Estimates, from a fitted model

compound | ML-estimated band gap [electronvolts]
InBi2Se4Cl = 1.12
TbTa0.85Nb0.15O4 = 4.56
Li2V4O11 = 2.02
Ga0.15SbAl0.85 = 1.50
NaCBr5 = 3.86
Ni0.985Ga0.015O = 3.83
Ag0.8Cs0.2AlSiS4 = 3.52
Cs3LiSnS4 = 3.04